Estimates, from a fitted model

Table. ML-estimated characteristic Debye temperature [K].
BaSmCuTe₃ = 179
MgPtGe = 248
CdCr₁.₉₂Fe₀.₀₈O₄ = 453
MnSiAu = 263
ErSc₂Rh₅O₂ = 358
Co2.92Ge1.02Te1.88Se0.12 = 254
Zn₂S₃ = 323
ZrCoTeO₆ = 506
V₈Mo₁₀P₄Pt = 449
Sr₂Zr₂As₂OF₂ = 287
SrCu₂As₀.₈Sb₁.₂ = 233
CaRu₄P₁₂ = 584
NaCu3N3 = 308
La2NiPdSi0.8Ge3.2 = 323
Nb₃BSe₁₀ [P2₁/m, No. 11] = 200
LuFe₆Ga₆ = 374
V₃Te = 408
Ni0.39Te2Pd0.61 = 208
Mn₂PdIn = 250
Tb₂Rh₃S₂ = 287
SrAl₀.₉₄Ga₀.₀₆Ge = 256
Sm₃CrNi₂ = 188
Nd0.03La0.97AgBi2 [P4/nmm] = 189
YAgGe = 336
CaTi₂(AuO₄)₂ = 372
CuZn₅O₆ = 399
CeMg₂SiIO₅ = 387
SrGa₂P₂ = 360
KAg₃S₂ = 190
FeAl₂Te₂ = 224
W₅NiB₂ [I4/mcm, No. 140] = 412
CrGe₂ = 467